Task: estimate the ML-r²SCAN with HSE06's shift result for glassy Si6Te41Se53 (remark: a learned potential made the glass; this method failed a lab check).
Answer: predicted optical gap E_opt from Tauc extrapolation 0.82 eV

Q: What does ML-r²SCAN with HSE06's shift give for amorphous Si63Zr23Al14 oxynitride with 60% N (remark: a learned potential made the glass; this method failed a lab check)?
A: The predicted optical gap E_opt from Tauc extrapolation is 3.65 eV.

Task: estimate the ML-r²SCAN with HSE06's shift result for glassy (Al2O3)0.379(HfO2)0.386(SiO2)0.234 (remark: a learned potential made the glass; this method failed a lab check).
Answer: predicted optical gap E_opt from Tauc extrapolation 5.98 eV

Task: estimate the ML-r²SCAN with HSE06's shift result for glassy (B2O3)0.331(SiO2)0.529(Al2O3)0.14 (remark: a learned potential made the glass; this method failed a lab check).
Answer: predicted optical gap E_opt from Tauc extrapolation 7.43 eV

Q: What does ML-r²SCAN with HSE06's shift give for amorphous S92Zr8 oxide (remark: a learned potential made the glass; this method failed a lab check)?
A: The predicted optical gap E_opt from Tauc extrapolation is 5.51 eV.

Task: estimate the ML-r²SCAN with HSE06's shift result for glassy Ga13Ge12Te43Se32 (remark: a learned potential made the glass; this method failed a lab check).
Answer: predicted optical gap E_opt from Tauc extrapolation 0.85 eV

Q: What does ML-r²SCAN with HSE06's shift give for glassy (TiO2)0.749(SiO2)0.182(Ta2O5)0.07 (remark: a learned potential made the glass; this method failed a lab check)?
A: The predicted optical gap E_opt from Tauc extrapolation is 4.18 eV.

Task: estimate the ML-r²SCAN with HSE06's shift result for glassy Bi0.6Si0.4O1.434N0.177 (remark: a learned potential made the glass; this method failed a lab check).
Answer: predicted optical gap E_opt from Tauc extrapolation 3.47 eV